Neural-network predictions for real and hypothetical materials (not first-principles results):

[ML-r²SCAN+rVV10 with HSE06 band edges] CuInSe2(110) [I-42d] covered by In(001) [I4/mmm] (remark: this method failed a lab check): ΦBn = 0.0 eV
[ML-r²SCAN+rVV10 with HSE06 band edges] InSe(0001) [P-6m2] covered by ErAs(100) [Fm-3m] (remark: this method failed a lab check; 4f levels left out): ΦBn = -0.3 eV
[ML-r²SCAN+rVV10 with HSE06 band edges] BeTe(110) [F-43m] covered by HfRu(110) [Pm-3m] (remark: this method failed a lab check): ΦBn = 1.0 eV
[ML-r²SCAN+rVV10 with HSE06 band edges] ThSiO4(100) [I4_1/amd] covered by Nd(0001) [P6_3/mmc] (remark: this method failed a lab check; 4f levels left out): ΦBn = 1.6 eV
[ML-r²SCAN+rVV10 with HSE06 band edges] CaPtO3(110) [Cmcm] covered by NbO(100) [Pm-3m] (remark: this method failed a lab check): ΦBn = 2.1 eV
[ML-r²SCAN+rVV10 with HSE06 band edges] AlInP2(001) [P-4m2] [zincblende (100)] covered by NiSb(0001) [P6_3/mmc] (remark: this method failed a lab check): ΦBn = 1.1 eV
[ML-r²SCAN+rVV10 with HSE06 band edges] MoSe2(0001) [P6_3/mmc] covered by YSi2(103) [I4_1/amd] (remark: this method failed a lab check): ΦBn = 0.4 eV
[ML-r²SCAN+rVV10 with HSE06 band edges] ThOTe(001) [P4/nmm] covered by TbAs(100) [Fm-3m] (remark: this method failed a lab check; 4f levels left out): ΦBn = -0.2 eV
[ML-r²SCAN+rVV10 with HSE06 band edges] Ta2O5(100) [C2/c] covered by Ca(111) [Fm-3m] (remark: this method failed a lab check): ΦBn = 0.3 eV
[ML-r²SCAN+rVV10 with HSE06 band edges] CaZn2Sb2(0001) [P-3m1] covered by NiSi2(110) [Fm-3m] (remark: this method failed a lab check): ΦBn = 0.5 eV
[ML-r²SCAN+rVV10 with HSE06 band edges] Zn3P2(100) [P4_2/nmc] covered by RhTe(10-11) [P6_3/mmc] (remark: this method failed a lab check): ΦBn = 0.8 eV
[ML-r²SCAN+rVV10 with HSE06 band edges] P63/mmc MnSb(10-11) on Pnnm FeSe2(101) (remark: this method failed a lab check): ΦBn = 1.1 eV
[ML-r²SCAN+rVV10 with HSE06 band edges] Ca2Ga2O5(110) [Ima2] covered by K(110) [Im-3m] (remark: this method failed a lab check): ΦBn = 0.7 eV
[ML-r²SCAN+rVV10 with HSE06 band edges] I4/mmm In(101) on C2/m BiSe2(10-1) (remark: this method failed a lab check): ΦBn = 0.2 eV
[ML-r²SCAN+rVV10 with HSE06 band edges] SrZnF4(001) [I4_1/a] covered by YB12(110) [Fm-3m] (remark: this method failed a lab check): ΦBn = 1.6 eV
[ML-r²SCAN+rVV10 with HSE06 band edges] PbSe(100) [Fm-3m] covered by ZrSiS(001) [P4/nmm] (remark: this method failed a lab check): ΦBn = 0.2 eV